Machine-learning estimates, not calculations

## ZnGaInO4 [#10], pair made of a lithium dopant on a gallium site and a tin dopant on an indium site (Li_Ga–Sn_In), an ordered alloy
ML-HSE06 hybrid DFT results
remark: shallow levels aren't counted
(-/0) thermodynamic transition level above the valence band edge: 0.82 eV